Machine-learning estimates, not calculations

NdGa2(10-12) on a LaOF(100) substrate by ML-estimated r2SCAN+rVV10 (remark: this method failed a lab check: work of separation) -> ideal work of separation (W_sep) 1.34 J/m^2
Ir(001) coating on SnO2-terminated BaSnO3(001) (cubic perovskite type) by ML-estimated r2SCAN+rVV10 (remark: this method failed a lab check: a work of adhesion's change between two substrates) -> separation work 2.37 J/m^2